Sr23Ni24CrO72 in P1 / ML-r²SCAN+U / formation energy -1.86 eV per atom
TaNbOs6N2 in P42/m / ML-DFT-r2SCAN / formation energy -0.23 eV per atom
RbAsF6 in R-3 / ML-DFT-r2SCAN / formation energy -2.64 eV per atom
NaPmNb8InPo in P4/mmm / ML-r²SCAN+rVV10 / formation energy -0.11 eV per atom
Ti2Pd9Te in P4/mmm / ML-DFT-r2SCAN / formation energy -0.50 eV per atom
USi2 in Fd-3m / ML-DFT-r2SCAN / formation energy -0.39 eV per atom
Sn3W4S11 in P-3 / ML-r²SCAN+rVV10 / formation energy -0.74 eV per atom
YGeTe3 in R-3 / ML-r²SCAN+D4 / formation energy -0.88 eV per atom
Na3ScAs2Se6 in C2/m / ML-r²SCAN+rVV10 / formation energy -1.00 eV per atom
Ca2AgN in R3m / ML-DFT-r2SCAN / formation energy -0.64 eV per atom
K4Cu2SbAs in Amm2 / ML-DFT-HSE06 / formation energy -0.39 eV per atom
La2ZnTiO6 in P21/c / ML-DFT-r2SCAN / formation energy -3.26 eV per atom
CuNiO3 in Imm2 / ML-DFT-r2SCAN / formation energy -0.76 eV per atom
Ca4Mg3ScAl8Cu8 in P2/m / ML-DFT-r2SCAN / formation energy -0.27 eV per atom
K2Li2TiCr2TcO12 in P-1 / ML-r²SCAN+U / formation energy -2.15 eV per atom
KLi2AgBr4 in Cmcm / ML-r²SCAN+rVV10 / formation energy -1.45 eV per atom